formula & space group & case & theory & heat capacity weighted anharmonic linewidth percent of frequency \\
\hline
Be9AgHg2Te10As & Pnma & at 300 K & ML-r²SCAN & 1.85 \\
Be3Zn7Se2S8 & Pbcm & at a temperature of 300 K & ML-r²SCAN & 1.28 \\
Sr3Ba3AlSb4 & P63mc & at a temperature of 300 K & ML-r²SCAN+rVV10 & 2.06 \\
AsCoSeO6 & P-31c & at a temperature of 300 K & ML-r²SCAN+U & 0.94 \\
Lu2SnO5 & P21/c & at a temperature of 300 K & ML-r²SCAN & 2.50 \\
SrCo2Tc2O8 & Pm & at a temperature of 300 K & ML-r²SCAN+U & 2.71 \\
SrSiRuO6 & P312 & at a temperature of 300 K & ML-r²SCAN & 2.11 \\
Rb2Li2HfO4 & P-1 & at 300 K & ML-r²SCAN & 4.87 \\